Machine-learning estimates, not calculations

Within estimated r2SCAN, C on the In site paired with a In vacancy in charge state -2 in InP [F-43m] (zinc-blende) is found to have a migration barrier of 3.3 eV.

The Fe_Zr–V_Zr complex in charge state -5 in ZrO2 (monoclinic) was studied in estimated r2SCAN, where its diffusion barrier equals 2.47 eV.